These calculated values have been blurred a little, so none is exact

At the approximate HSE06 level, Au on Si's site next to interstitial Fe in diamond cubic Si [Fd-3m] shows an E_bind for neutral defects (isolated defects minus complex) of 1.43 eV.
According to approximate HSE06, the lithium-lithium pair (Li_{i}–Li_{Ga}) in wurtzite GaN [#186] has an E_bind for (Li_{Ga}–Li_{i})^1+ from Li_{Ga}^0 + Li_{i}^1+ (isolated defects minus complex) of 0.58 eV.